Estimated by a model fitted to DFT

Q: What does ML-estimated r²SCAN+rVV10 give for cubic TiN(100)/zircon-type CaCrO4(101) (remark: this method failed a lab check: work of separation)?
A: The work of separation is 1.59 J/m².